Rough figures, taken from calculations and perturbed at random

| Formula | System | Method | Pairing energy for p-type limit, EF = Ev (positive means attraction) [eV] |
|---|---|---|---|
| Si-I | complex of a substitutional gallium impurity and an iron interstitial defect | approximate hybrid DFT (HSE06) | 0.48 |